Properties predicted by machine learning for possibly hypothetical materials (not simulated directly):

ML-HSE06 + spin-orbit coupling run on Al0.5625Ga0.4375As0.4375Sb0.5625/In0.0625Al0.9375As on InP(001) (remark: this method failed a lab check) finished: valence-band offset (Al0.5625Ga0.4375As0.4375Sb0.5625 minus In0.0625Al0.9375As) = 0.6 eV
ML-HSE06 + spin-orbit coupling run on aluminum antimonide/InP0.0625As0.9375 heterojunction on a (001) InAs substrate (remark: this method failed a lab check) finished: valence-band offset (AlSb minus InAs0.9375P0.0625) = 0.3 eV
ML-HSE06 + spin-orbit coupling run on cadmium oxide/Ga0.625Al0.375N heterojunction on a (0001) In0.3125Ga0.6875N substrate (remark: this method failed a lab check) finished: valence-band offset (CdO minus Al0.375Ga0.625N) = 0.4 eV
ML-HSE06 + spin-orbit coupling run on Cd0.5625Zn0.4375Se/Zn0.5625Cd0.4375Se0.625Te0.375 heterojunction on a (001) InP substrate (remark: this method failed a lab check) finished: valence-band offset (Zn0.4375Cd0.5625Se minus Zn0.5625Cd0.4375Se0.625Te0.375) = -0.5 eV
ML-HSE06 + spin-orbit coupling run on Si0.8125Ge0.1875/Si0.125Ge0.875 on Si0.78125Ge0.21875(001) (remark: this method failed a lab check) finished: valence-band offset (Si0.8125Ge0.1875 minus Si0.125Ge0.875) = -0.7 eV
ML-HSE06 + spin-orbit coupling run on indium arsenide/Zn0.5Hg0.5Se heterojunction on a (110) AlAs substrate (remark: this method failed a lab check) finished: valence-band offset (InAs minus Hg0.5Zn0.5Se) = 0.7 eV
ML-HSE06 + spin-orbit coupling run on Ge0.53125Si0.46875/Ge0.59375Si0.40625 heterojunction on a (001) Si0.5Ge0.5 substrate (remark: this method failed a lab check) finished: valence-band offset (Si0.46875Ge0.53125 minus Si0.40625Ge0.59375) = -0.1 eV
ML-HSE06 + spin-orbit coupling run on GaSb/Al0.875Ga0.125As0.125Sb0.875 on In0.3125Ga0.6875P(110) (remark: this method failed a lab check) finished: valence-band offset (GaSb minus Al0.875Ga0.125As0.125Sb0.875) = 0.5 eV
ML-HSE06 + spin-orbit coupling run on Al0.875Ga0.125P0.125Sb0.875/gallium antimonide heterojunction on a (001) InP0.5625Sb0.4375 substrate (remark: this method failed a lab check) finished: valence-band offset (Al0.875Ga0.125P0.125Sb0.875 minus GaSb) = -0.5 eV
ML-HSE06 + spin-orbit coupling run on In0.625Al0.25Ga0.125As0.4375Sb0.5625/In0.5Al0.4375Ga0.0625As0.5Sb0.5 heterojunction on a (001) In0.875Al0.125As substrate (remark: this method failed a lab check) finished: valence-band offset (In0.625Al0.25Ga0.125As0.4375Sb0.5625 minus In0.5Al0.4375Ga0.0625As0.5Sb0.5) = 0.2 eV
ML-HSE06 + spin-orbit coupling run on In0.375Al0.5Ga0.125N/Al0.5625Ga0.4375N on AlN(10−10) (remark: this method failed a lab check) finished: valence-band offset (In0.375Al0.5Ga0.125N minus Al0.5625Ga0.4375N) = 0.6 eV
ML-HSE06 + spin-orbit coupling run on zinc oxide/Ga0.6875Al0.3125N heterojunction on a (0001) GaN substrate (remark: this method failed a lab check) finished: valence-band offset (ZnO minus Al0.3125Ga0.6875N) = 0.3 eV
ML-HSE06 + spin-orbit coupling run on Ge0.375Si0.625/Ge0.1875Si0.8125 heterojunction on a (110) Si0.28125Ge0.71875 substrate (remark: this method failed a lab check) finished: valence-band offset (Si0.625Ge0.375 minus Si0.8125Ge0.1875) = 0.1 eV
ML-HSE06 + spin-orbit coupling run on AlSb0.4375As0.5625/Al0.5625In0.4375As heterojunction on a (001) GaAs substrate (remark: this method failed a lab check) finished: valence-band offset (AlAs0.5625Sb0.4375 minus In0.4375Al0.5625As) = 0.3 eV
ML-HSE06 + spin-orbit coupling run on AlAs0.6875P0.3125/In0.1875Al0.8125P on Si(110) (remark: this method failed a lab check) finished: valence-band offset (AlAs0.6875P0.3125 minus In0.1875Al0.8125P) = 0.3 eV
ML-HSE06 + spin-orbit coupling run on In0.1875Ga0.8125As0.1875P0.8125/GaAs on ZnS(110) (remark: this method failed a lab check) finished: valence-band offset (In0.1875Ga0.8125As0.1875P0.8125 minus GaAs) = -0.5 eV
ML-HSE06 + spin-orbit coupling run on Hg0.6875Zn0.3125Se0.125Te0.875/Mg0.4375Cd0.5625Te heterojunction on a (110) CdTe substrate (remark: this method failed a lab check) finished: valence-band offset (Hg0.6875Zn0.3125Se0.125Te0.875 minus Cd0.5625Mg0.4375Te) = 0.6 eV
ML-HSE06 + spin-orbit coupling run on Ga0.625In0.375As/Ga0.8125In0.1875P heterojunction on a (001) GaP substrate (remark: this method failed a lab check) finished: valence-band offset (In0.375Ga0.625As minus In0.1875Ga0.8125P) = 0.8 eV
ML-HSE06 + spin-orbit coupling run on indium arsenide/Ga0.125In0.875P heterojunction on a (001) InP substrate (remark: this method failed a lab check) finished: valence-band offset (InAs minus In0.875Ga0.125P) = 0.5 eV
ML-HSE06 + spin-orbit coupling run on Al0.9375Ga0.0625As0.125Sb0.875/In0.5Ga0.5As0.9375P0.0625 heterojunction on a (001) GaSb substrate (remark: this method failed a lab check) finished: valence-band offset (Al0.9375Ga0.0625As0.125Sb0.875 minus In0.5Ga0.5As0.9375P0.0625) = 0.0 eV
ML-HSE06 + spin-orbit coupling run on AlAs0.25Sb0.75/Al0.375Ga0.625Sb on InAs(001) (remark: this method failed a lab check) finished: valence-band offset (AlAs0.25Sb0.75 minus Al0.375Ga0.625Sb) = -0.4 eV
ML-HSE06 + spin-orbit coupling run on In0.375Al0.5625Ga0.0625As0.25Sb0.75/InP on GaSb(001) (remark: this method failed a lab check) finished: valence-band offset (In0.375Al0.5625Ga0.0625As0.25Sb0.75 minus InP) = 0.5 eV
ML-HSE06 + spin-orbit coupling run on Ga0.4375In0.5625As/In0.625Al0.25Ga0.125As heterojunction on a (001) In0.25Ga0.75As substrate (remark: this method failed a lab check) finished: valence-band offset (In0.5625Ga0.4375As minus In0.625Al0.25Ga0.125As) = 0.1 eV
ML-HSE06 + spin-orbit coupling run on indium nitride/Ga0.6875Al0.3125N heterojunction on a (10−10) Al0.1875Ga0.8125N substrate (remark: this method failed a lab check) finished: valence-band offset (InN minus Al0.3125Ga0.6875N) = 1.0 eV